# Predictions of a model fitted to DFT for real and hypothetical materials (not simulated directly)

[ML-r2SCAN] Ti3TaMn2 [P4/mmm]: DOS at the Fermi level = 0.93 per eV per atom
[ML-r2SCAN] SrY11Ni8Pt [R3]: DOS at the Fermi level = 0.76 per eV per atom
[ML-r2SCAN+U] Eu10PdTi8TaO30 [I4/mmm]: DOS at the Fermi level = 0.559 per eV per atom
[ML-r2SCAN] Y2NiRuAl [Imm2]: DOS at the Fermi level = 0.602 per eV per atom
[ML-r2SCAN] BaPd2Nb5 [P-3m1]: DOS at the Fermi level = 0.84 per eV per atom
[ML-r2SCAN] MoMg2 [Imma]: DOS at the Fermi level = 0.454 per eV per atom
[ML-r2SCAN] Cu3ZnAl3Si2 [P-62m]: DOS at the Fermi level = 0.242 per eV per atom
[ML-r2SCAN] FePd2Si4 [C2/m]: DOS at the Fermi level = 0.264 per eV per atom
[ML-r2SCAN] DyScCu [P-62m]: DOS at the Fermi level = 0.82 per eV per atom
[ML-r2SCAN] Sc5O7 [C2/m]: DOS at the Fermi level = 0.128 per eV per atom
[ML-r2SCAN] Mg2Pt4Zn3 [Pmc21]: DOS at the Fermi level = 0.251 per eV per atom
[ML-r2SCAN] gamma-brass Ir2Zn11: DOS at the Fermi level = 0.302 per eV per atom
[ML-r2SCAN] LaMg2Pd4Zn [R-3m]: DOS at the Fermi level = 0.459 per eV per atom
[ML-r2SCAN] Mg8Pt3Au [P4/mmm]: DOS at the Fermi level = 0.329 per eV per atom
[ML-r2SCAN] Ta4VSi3 [I4/mcm]: DOS at the Fermi level = 0.393 per eV per atom
[ML-r2SCAN] Si8Hf2As [C2/m]: DOS at the Fermi level = 0.267 per eV per atom
[ML-r2SCAN] AlGe [Pnma]: DOS at the Fermi level = 0.209 per eV per atom
[ML-r2SCAN] Ca4Y3Zn15Ni6Pd [Cm]: DOS at the Fermi level = 0.523 per eV per atom
[ML-r2SCAN] MnV4Fe2Co [P21]: DOS at the Fermi level = 0.706 per eV per atom
[ML-r2SCAN] VSn [P4/mmm]: DOS at the Fermi level = 0.452 per eV per atom
[ML-r2SCAN] Hf4Mn [I4/mmm]: DOS at the Fermi level = 0.92 per eV per atom
[ML-r2SCAN] Mg3Cu4In2 [C2/m]: DOS at the Fermi level = 0.253 per eV per atom
[ML-r2SCAN] Nb14VSb [P4/mmm]: DOS at the Fermi level = 1.07 per eV per atom
[ML-r2SCAN] YAu3Sn3 [P21/m]: DOS at the Fermi level = 0.345 per eV per atom